| formula | space group | theory | remark | estimated rate of change of the minimum vertical gap with the natural logarithm of volume [eV] |
|---|---|---|---|---|
| SrGa₂O₄ (strontium gallate) | Cmcm | ML-r²SCAN | - | -7.62 |
| C2 Cu1 K1 S4 | Cmcm | ML-r²SCAN | - | 1.22 |
| Ag2 Ni1 O6 Sc2 | C2/m | ML-r2SCAN+U | - | 0.21 |
| Ge1 Li1 Sb1 Se3 | P1 | ML-r2SCAN+rVV10 | - | 2.57 |
| Ca2 Ga1 Mo1 O6 | P2₁/c | ML-r2SCAN+U | - | 0.78 |
| F8 Mg1 Ni3 | R-3m | ML-r2SCAN+U | - | -0.36 |
| F6 Na2 V1 | P4₂/mnm | ML-r2SCAN+U | - | -0.04 |
| Al2 Hg1 S4 | P-42m | ML-r2SCAN+rVV10 | - | -2.74 |
| C2 Cs7 Si7 Zn1 | R-3m | ML-r²SCAN | - | 0.04 |
| Al1 Ba1 H1 Sn1 | P-4 | ML-r²SCAN | - | -0.64 |
| Bi1 F6 K2 Tl1 | Fm-3m | ML-r²SCAN | - | 4.81 |
| Ra2NiP3O12 | Cc | ML-r²SCAN | - | -1.73 |
| Ag1 Na1 O8 Re2 | P-1 | ML-r²SCAN | - | 3.18 |
| Sr4Sb2O | P21/m | ML-r2SCAN+rVV10 | - | -0.46 |
| As6 Mn4 N12 S1 | I-43m | ML-r²SCAN | - | 1.55 |
| Cu2 Ho5 O21 W3 | P1 | ML-r²SCAN | 4f levels left out | 0.69 |
| NaInP2Se6 | R3 | ML-r2SCAN+rVV10 | - | -0.54 |
| Au1 Hf1 In1 | F-43m | ML-r²SCAN | - | -1.75 |
| ONiSbS3 | P212121 | ML-r²SCAN | - | 1.22 |
| Ba1 Sn1 Te2 | R-3m | ML-r²SCAN | - | 0.77 |
| Co1 K6 O4 | C2/m | ML-r2SCAN+rVV10 | - | -2.84 |
| Cr1 Ge2 S6 Sb1 Tl2 | P-1 | ML-r2SCAN+rVV10 | - | 1.53 |
| Ni1 P2 Se6 Zn1 | R3 | ML-r2SCAN+rVV10 | - | 0.90 |
| Ir1 O12 Sr6 | R-3 | ML-r²SCAN | - | 0.59 |
| Rb3GaF6 | P21/c | ML-r²SCAN | - | -5.02 |
| C₈H₉F₈N₄CdSb | P4/nmm | ML-r2SCAN+rVV10 | - | 3.23 |
| Au1 F5 Sn1 | P-1 | ML-r²SCAN | - | 0.52 |
| Ni1 O3 Sr1 Zn1 | P3₁ | ML-r2SCAN+U+rVV10 | - | -1.68 |
| C₂H₁₀N₂O₁₂Te₄Zn₃ | C2/c | ML-r2SCAN+rVV10 | - | 2.15 |
| Ag2 Cu1 F4 | Cmmm | ML-r²SCAN | - | 0.95 |
| Sr2P7Br | P213 | ML-r²SCAN | - | 0.98 |
| Ca8 La4 O24 Ru1 Tc3 | R3 | ML-r²SCAN | - | 0.41 |